According to ML-r2SCAN, a dilute Si solute in Mn [I-43m] has a ΔH_sol (elemental solute reference) of -1.0 eV. According to an ML model of a dielectric-dependent hybrid + SOC, the junction between β-Al0.5In0.25Ga1.25O3 and β-Al0.5In0.5GaO3 grown on β-Al1.25In0.5Ga0.25O3(010) (remark: this method failed a lab check) has a valence band step from β-Al0.5In0.5GaO3 to β-Al0.5In0.25Ga1.25O3 of -0.1 eV. According to ML-r2SCAN+rVV10, melt-quenched amorphous Sb-Te-Sc-Se (40 at.% Te, 6 at.% Sc and 6 at.% Se, balance Sb) (remark: a learned potential made the glass) has a formation energy per atom of -0.1 eV per atom. According to ML-r2SCAN+U, Ti7Cu8GeO16 [C2/m] has a bulk modulus of 134 GPa.